Machine-learning estimates, not calculations

crystal & symmetry & system & functional & remark & charge-state transition level (-/2-) referenced to the VBM [eV] \\
\hline
HfO2 & Pca21 & Fe on Hf's site next to Si on Hf's site & ML-estimated HSE & shallow levels aren't counted & 3.33 \\